The numbers that follow are not calculations or measurements: all are machine-learned estimates of what the specified method would give. Some random noise has been added.

Method: surrogate r2SCAN; property: segregation energy (final minus initial energy as the dopant leaves the semiconductor interior for the best interface site); structure: the Hf interstitial at the boundary between Si(001) and a film of amorphous In0.9P0.1O1.6 (remark: an idealized interface; a learned potential made the glass); value: about -6.8 eV.
The surrogate r2SCAN best-site segregation energy for the Bi/Si(111) interface with substitutional Bi (remark: an idealized interface) is -1.4 eV.
Result for the B interstitial where Zn (hcp) meets Si(001) (remark: an idealized interface), surrogate r2SCAN level, segregation energy (dopant energy at the best interface site minus that inside the semiconductor): -2.36 eV.
For a single N interstitial at the interface of NiGe on Si(001) (remark: an idealized interface), the segregation energy expected from surrogate r2SCAN is -1.6 eV.
The value we adopt for the surrogate r2SCAN segregation energy (dopant energy at the best interface site minus that inside the semiconductor) of As on a host lattice site at the plane of contact between Cu (fcc) and Si(001) (remark: an idealized interface) is about -0.6 eV.
Turning to vanadium at an interstitial site at the Si(001) face beneath a layer of Nb3Ge (remark: an idealized interface), the surrogate r2SCAN minimum segregation energy (interface minus semiconductor interior, at the most favourable site) amounts to -1.6 eV.
